Cu3Au(111) on ZrC(001) (rock salt structure) / ML-r²SCAN+rVV10 (remark: this method failed a lab check) / W_sep 2.30 J/m²